Estimates for ideal, clean interfaces

P41212 Ti5Si4(001) on I4/mmm Na2HgO2(001) was studied in ML-estimated r2SCAN+rVV10 (remark: this method failed a lab check: work of separation), where its work of separation equals 1.96 J/m^2. Within ML-estimated r2SCAN+rVV10, P-421c Pd4S(001) on P63/m Ti3Se4(10-10) is found to have a work of separation of 2.36 J/m^2. BiF<sub>3</sub>(100) (Pnma)/CdSe(0001)A (P6<sub>3</sub>mc) was studied in ML-estimated r2SCAN+rVV10, where its work of separation equals 0.58 J/m^2. Pt(111) (Fm-3m)/Bi<sub>2</sub>Ti<sub>4</sub>O<sub>11</sub>(201) (C2/c) was studied in ML-estimated r2SCAN+rVV10 (remark: this method failed a lab check: work of separation), where its work of separation equals 1.02 J/m^2. Within ML-estimated r2SCAN+rVV10, Cu3Au(111) on KMgF3(110) (cubic perovskite structure) (remark: this method failed a lab check: a work of adhesion's change between two substrates) is found to have a work of separation of 0.48 J/m^2. a film of Li(110) on MoC(10−11) was studied in ML-estimated r2SCAN+rVV10 (remark: this method has passed no lab check, and failed one on pairs that react), where its work of separation equals 2.09 J/m^2. P-3m1 ThCu2P2(10-11) on Pnnm Bi2O2S(021) was studied in ML-estimated r2SCAN+rVV10, where its work of separation equals 1.48 J/m^2. Hf(0001) on Ta-ended Ta2B(001) (CuAl2 structure) was studied in ML-estimated r2SCAN+rVV10 (remark: this method has passed no lab check, and failed one on pairs that react), where its work of separation equals 4.14 J/m^2. Within ML-estimated r2SCAN+rVV10, Pt<sub>2</sub>Si(101) (I4/mmm)/YNi<sub>2</sub>(100) (Fd-3m) is found to have a work of separation of 3.24 J/m^2. TaB<sub>2</sub>(0001) (P6/mmm)/ZnTe(110) (F-43m) was studied in ML-estimated r2SCAN+rVV10 (remark: this method failed a lab check: work of separation), where its work of separation equals 2.1 J/m^2. Within ML-estimated r2SCAN+rVV10, P63/mmc MoTe2(0001) on P-4m2 InGaAs2(001) [zincblende (100)] is found to have a work of separation of 0.31 J/m^2. Mo<sub>3</sub>Si(100) (Pm-3n)/Zr<sub>9</sub>S<sub>2</sub>(001) (I4<sub>1</sub>/amd) was studied in ML-estimated r2SCAN+rVV10, where its work of separation equals 4.52 J/m^2. Within ML-estimated r2SCAN+rVV10, Rh(111) (Fm-3m)/TaC(100) (Fm-3m) is found to have a work of separation of 3.64 J/m^2. ZrH<sub>2</sub>(112) (I4/mmm)/Co(10-11) (P6<sub>3</sub>/mmc) was studied in ML-estimated r2SCAN+rVV10, where its work of separation equals 2.94 J/m^2. CoSi(110) (P2<sub>1</sub>3)/Li(110) (Im-3m) was studied in ML-estimated r2SCAN+rVV10, where its work of separation equals 2.3 J/m^2. Er<sub>2</sub>O<sub>2</sub>Se(0001) (P-3m1)/GeS(100) (Pnma) was studied in ML-estimated r2SCAN+rVV10, where its work of separation equals 0.45 J/m^2. TiRe(100) (Pm-3m)/Nb<sub>2</sub>C(100) (Pnma) was studied in ML-estimated r2SCAN+rVV10, where its work of separation equals 5.62 J/m^2. Within ML-estimated r2SCAN+rVV10, Nb<sub>4</sub>O<sub>5</sub>(201) (P4<sub>2</sub>/nmc)/AuSn<sub>4</sub>(001) (Ccce) is found to have a work of separation of 1.15 J/m^2. Within ML-estimated r2SCAN+rVV10, Cmcm TaB(111) on P-6m2 MoP(10-10) is found to have a work of separation of 3.57 J/m^2. Within ML-estimated r2SCAN+rVV10, ScB<sub>12</sub>(111) (Fm-3m)/BaMg<sub>2</sub>As<sub>2</sub>(0001) (P-3m1) (remark: this method failed a lab check: work of separation) is found to have a work of separation of 1.56 J/m^2. Within ML-estimated r2SCAN+rVV10, P63/mmc AuSn(10-10) on P-3m1 Ac2O3(0001) (remark: this method failed a lab check: work of separation) is found to have a work of separation of 0.85 J/m^2. Within ML-estimated r2SCAN+rVV10, MoS<sub>2</sub>(0001) (R3m)/ZnCN<sub>2</sub>(110) (I-42d) is found to have a work of separation of 0.3 J/m^2. Within ML-estimated r2SCAN+rVV10, V(110) (Im-3m)/LaMg<sub>3</sub>(100) (Fm-3m) is found to have a work of separation of 2.54 J/m^2. a film of Al(111) on α-cristobalite-structured SiO<sub>2</sub>(001) was studied in ML-estimated r2SCAN+rVV10 (remark: this method failed a lab check: a work of adhesion's change between two substrates), where its work of separation equals 1.75 J/m^2.